{"compound": "NiMn2Se4", "space_group": "C2/m", "method": "ML-r2SCAN meta-GGA", "estimated bandgap [eV]": 0.00}
{"compound": "Sr₁₀CuSi₂Ge₁₂", "space_group": "P3̄1m", "system": "neutral V_Sr defect, under strontium-rich conditions", "method": "ML-r2SCAN meta-GGA", "E_form [eV]": 2.83}
{"compound": "Ca₂AgAu₂(101) surface", "space_group": "Immm", "method": "ML-r2SCAN meta-GGA", "electron work function [eV]": 3.03}
{"compound": "amorphous Al97Mg3 at 3.483 g/cm³", "method": "ML-r²SCAN+rVV10", "remark": "a learned potential made the glass", "E_form [eV/atom]": 0.18}
{"compound": "ZnBeSi2N4", "space_group": "I-4", "system": "interstitial H, in the growth that favours it most", "method": "ML-r²SCAN with HSE06 band edges", "remark": "further charges may be stable", "E_form (EF at midgap) [eV]": 1.79}
{"compound": "ordered CaSe₀.₇₅S₀.₂₅(100) surface", "space_group": "Pmn2₁", "method": "ML-r²SCAN+rVV10", "ionisation energy [eV]": 5.21}
{"compound": "Sr₂OsO₆", "space_group": "P4₂/mnm", "system": "Li_Sr defect, growth conditions most conducive to defect formation", "method": "ML-r²SCAN with HSE06 band edges", "remark": "further charges may be stable", "E_form (EF at midgap) [eV]": 1.71}
{"compound": "Pt₃Sn(111)/CaF₂(110) interface", "method": "ML-r²SCAN+rVV10", "remark": "this method failed a lab check", "work of separation W_sep [J m⁻²]": 0.57}
{"compound": "Hf₁₅Ga₄Ni₂O₃₉", "space_group": "Pm", "method": "ML-r2SCAN meta-GGA", "total (electronic + ionic) dielectric constant": 20.7}
{"compound": "PdS(121) surface", "space_group": "P4₂/m", "system": "from the bulk band edges", "method": "ML-r2SCAN meta-GGA", "ionisation energy [eV]": 5.89}
{"compound": "ScTa4Mn5", "space_group": "P4/mmm", "method": "ML-r2SCAN meta-GGA", "bulk modulus [GPa]": 193}
{"compound": "Cu₃FeNiSi₅", "space_group": "I4̄2m", "method": "ML-r2SCAN meta-GGA", "G [GPa]": 70}
{"compound": "Pd₂PtBi₆(112̄0) surface", "space_group": "P3̄1m", "method": "ML-r²SCAN+rVV10", "electron work function [eV]": 4.30}
{"compound": "tetragonal PbTiO₃(210)/tetragonal BaTiO₃(110) heterostructure", "method": "ML-r²SCAN+rVV10 with HSE06 band edges", "VBO (PbTiO₃ − BaTiO₃) [eV]": 1.08}
{"compound": "AsP₃Se₁₀", "space_group": "C2/m", "method": "ML-r²SCAN+rVV10", "electron band mass [mₑ]": 0.73}
{"compound": "glassy 58ZrO₂·28MgO·14HfO₂", "method": "ML-r²SCAN+rVV10", "remark": "a learned potential made the glass", "E [GPa]": 139}
{"compound": "La₂In", "space_group": "I4/mmm", "method": "ML-PBEsol + spin-orbit coupling", "room-temperature resistivity [μΩ cm]": 86}
{"compound": "orthorhombic LaGaO₃(110)/cubic ZnSe(110) heterostructure", "method": "ML-r²SCAN+rVV10 with HSE06 band edges", "VBO (LaGaO₃ − ZnSe) [eV]": -2.51}
{"compound": "V₆Sn₅", "space_group": "Ibam", "method": "ML-r2SCAN meta-GGA", "plasma frequency [eV]": 1.35}
{"compound": "Sc₃RuC₄ on top of AlGaN₂(0001̄)", "method": "ML-r²SCAN with HSE06 band edges", "remark": "this method failed a lab check", "n-SBH [eV]": 1.37}
{"compound": "largely disordered CdPt gate electrode on a-Al₂O₃", "method": "ML-r2SCAN meta-GGA", "remark": "a learned potential made the glass", "work of adhesion Wad for rigid separation [J m⁻²]": 1.36}
{"compound": "amorphous Sr41Mg34Ti15Si10 oxide", "method": "ML-r2SCAN meta-GGA", "remark": "a learned potential made the glass", "E_form [eV/atom]": -3.06}
{"compound": "Ti₂YN", "space_group": "P6₃/mmc", "method": "ML-r²SCAN+rVV10", "G [GPa]": 63}
{"compound": "W₃Ca gate electrode on a-HfO₂, with 4.5 interfacial O atoms per nm²", "method": "ML-r2SCAN meta-GGA", "remark": "a learned potential made the glass", "work of adhesion Wad for rigid separation [J m⁻²]": 2.90}